Estimates, from a fitted model

# ML-estimated band-gap energy [eV]; ML-estimated bulk modulus B [GPa]
Sn4InKSe6S2 | 1.46, 26.6
Rb3PW3O13 | 3.34, 62
Hg0.19Zn0.81Te | 1.39, 47.7
Ba0.2Sr0.8Au2Te2 | 0.86, 42.5
K3La3Te3Mo2Se7 | 1.09, 28.5
KB3O5 | 6.86, 35.6
SiZr0.46Ti0.54Se3 (space group Pnma) | 0.86, 33.5
ZnEuGeSe4 | 2.15, 38.3
Na2.85Ag0.15CuSnSe4 | 1.59, 27.2
Fe0.1564Mg0.0136ZrSe2 | 0.52, 49.1
Ba0.96Sr0.04CuSF (space group P4/nmm) | 3.22, 65
YbIn3S6 | 1.35, 67
MgRh0.06Ge0.94As2 (space group I-42d) | 1.42, 63
Bi2N4O13 | 3.64, 28.3
CeLiS2 | 2.15, 57
TaSr2HoS6 | 1.68, 68
Mn6SiMo3Se3O23 | 3.07, 62
Ta0.4P0.6Se2 | 1.24, 20.9
Cu2CdSi0.9Sn0.1S4 | 2.43, 84
Bi1.5Sb0.5Te1.46S1.54 (space group R-3m) | 0.33, 42.4
S0.01O0.99 | 3.61, 4.94
Na3SBr (space group Pm-3m) | 3.48, 25.3
CuNb2Na3Se12 | 1.27, 27.0
La4FeCr2S10 | 0.79, 76
InHg4As4.18Br1.82 | 1.40, 30.6
YbS2Cl2 | 2.21, 25.3
GaNb3O9 (space group P21/m) | 3.48, 162
Pb0.6Sr0.4Se | 1.35, 44.7
Sn4In4Cs2Te3S12 | 2.16, 19.6
InCs3As2 | 1.11, 15.3
Zn6S4SeCl2 | 2.72, 47.4
Cs3Bi0.09Sb1.91Br9 | 2.49, 13.1